Formula, Symmetry, System, Theory, Remark, Result
amorphous Co39Zr28P18Si15 oxide, -, -, ML-r2SCAN+rVV10, a learned potential made the glass, Young's modulus E 84 GPa
Br12CdZr6, R-3, (10-11) facet, ML-r2SCAN+rVV10, -, specific surface energy 0.25 J m-2
Ta3B4/β-Ga2O3(100) metal-semiconductor junction, -, -, ML-r2SCAN with HSE06 band edges, this method failed a lab check, n-type barrier height 0.34 eV
interface of InxGa1−xP (x = 0.3125) with InxAl1−xP (x = 0.125) on InP(001), -, -, ML-HSE06 + SOC, this method failed a lab check, ΔEv (In0.3125Ga0.6875P relative to In0.125Al0.875P) 0.39 eV
Al2Pt3Sn4, P-3m1, (01-11) facet, ML-r2SCAN, -, specific surface energy 0.82 J m-2
Cd2NaS4Y, P-3m1, (10-11) facet, ML-r2SCAN, -, IP 5.42 eV
Ir6BeGa4Al, P21, -, ML-r2SCAN, -, estimated band gap 0.00 eV
amorphous Ca57As43 oxynitride with 58% N, -, -, ML-r2SCAN with HSE06's shift, a learned potential made the glass; this method failed a lab check, estimated Tauc bandgap Eg 3.36 eV
BaO-terminated BaTiO3(001) (cubic perovskite structure) with a Cr(110) overlayer, -, -, ML-r2SCAN+rVV10 with HSE06 band edges, -, n-type barrier height 0.37 eV
Bi, P63/mmc, dilute S solute, ML-r2SCAN, -, E_sol relative to the pure solute element 0.35 eV
Bi2La4Se9, Pnma, "(001) facet, from the bulk band edges", ML-HSE06, -, IP 5.22 eV
Bi9Ga5S21, P6_3, (10-10) facet, ML-r2SCAN, -, IP 5.83 eV